{"formula": "InₓAl₁₋ₓAs (x = 0.5625)/InₓAl₁₋ₓP (x = 0.5) heterojunction grown on InP(110)", "xc": "ML-HSE06 with spin–orbit coupling", "predicted energy gap of In₀.₅₆₂₅Al₀.₄₃₇₅As [eV]": 1.3}
{"formula": "Hf₂SrRaO₆", "sg": "I4̄2m, No. 121", "xc": "ML-r²SCAN", "electron effective mass in the ab plane [m_0]": 0.6}
{"formula": "La₉Cs₂P₃SO₁₃", "sg": "Fddd, No. 70", "xc": "ML-r²SCAN", "valence band DOS mass [m_0]": 4}
{"formula": "NiMg₅Nd", "sg": "Cmcm, No. 63", "xc": "ML-r²SCAN", "ε″ (interband, 2 eV)": 21}
{"formula": "Cu₂Co₄Al₃MnTi", "sg": "I4̄, No. 82", "xc": "ML-r²SCAN", "remark": "probably metallic, and in good metals electrons carry most of the heat", "κph,min [W/(m K)]": 1.4}
{"formula": "Nb₂HfTiC₄", "sg": "P2/m, No. 10", "xc": "ML-r²SCAN", "cohesive energy Ec including the spin-orbit interaction [eV atom⁻¹]": 7.5}
{"formula": "Ga₂₀Nb₂Th", "sg": "Fd3̄m, No. 227", "xc": "ML-r²SCAN", "figure of merit ρ0λ [×10⁻¹⁶ Ω m²]": 27}
{"formula": "Co₃CrV₄Zr₃O₁₉", "sg": "C2/c, No. 15", "xc": "ML-r2SCAN+U", "magnetic polarization J [T]": 0.15}